Surrogate-model predictions

ML-predicted r²SCAN+rVV10 predicts that a CoGa (110)/TaIr3 (111) junction has a work of separation of 4.1 J/m².